Output of a DFT surrogate for possibly hypothetical materials.

Compound & Symmetry & Case & Theory & Remark & Result \\
\hline
crystalline AuNb/SiO2 stack & - & - & ML-DFT-r2SCAN & a learned potential made the glass; this method failed a lab check & effective metal work function 4.30 eV \\
Ba1 O3 Os1 & C2/c & Ba vacancy diffusion, ion charge: 2, path: the easiest & ML-r2SCAN on a learned potential's paths & - & migration energy ΔEm 2.04 eV \\
Ca1 Mn1 O2 & P-421m & (101) face, from the bulk band edges & ML-r2SCAN+U & - & ionization potential 4.06 eV \\
Co(0001) (P63/mmc)/Se(10-10) (P3121) interface & - & - & ML-r2SCAN+rVV10 with HSE06 band edges & this method failed a lab check & electron Schottky barrier 1.00 eV \\
Ba2 Cr1 O6 Ta1 & I-4c2 & - & ML-r2SCAN+U & - & effective hole mass 3.8 m_0 \\
Si0.65625Ge0.34375/Ge on InP(110) & - & - & ML-HSE06 with spin–orbit coupling & this method failed a lab check & valence band discontinuity ΔEv (positive if higher in Si0.65625Ge0.34375) -0.35 eV \\
BeF2(10-10) (P3121)/Pb2OClF(010) (Cmme) interface & - & - & ML-r2SCAN+rVV10 & this method failed a lab check & work of separation 0.66 J m-2 \\
AgAl3P2Se2 & C2 & - & ML-DFT-r2SCAN & - & G 31.7 GPa \\
In0.5625Al0.25Ga0.1875As/AlSb heterojunction, strained to GaSb (110) & - & - & ML-HSE06 with spin–orbit coupling & this method failed a lab check & conduction band discontinuity ΔEc (positive if higher in AlSb) 1.23 eV \\
C7HClKNO4 & P21/c & - & ML-DFT-r2SCAN & - & electronic contribution to the dielectric constant 3.10 \\
Co7 Mo1 Rh16 & Cm & - & ML-DFT-r2SCAN & - & formation energy from the elements 0.01 eV per atom \\
C3 In4 & I-43d & - & ML-DFT-r2SCAN & - & εs 42.0 \\
Fe(110)/anti-rutile-structured Ti2N(110) & - & - & ML-r2SCAN+rVV10 & this method failed a lab check & work of separation 3.57 J m-2 \\
R-3m Bi2Se3(0001) on P63/mmc WSe2(0001) & - & - & ML-r2SCAN+rVV10 with HSE06 band edges & - & valence band discontinuity ΔEv (positive if higher in Bi2Se3) -0.68 eV \\
Hf1 In1 Li1 Pd1 & F-43m & - & ML-DFT-r2SCAN & - & εs 27.2 \\
thorium oxide selenide (ThOSe) & P4/nmm & F_Se defect & ML-DFT-HSE06 & further charges may be stable & ε(0/+) − Ev 1.58 eV \\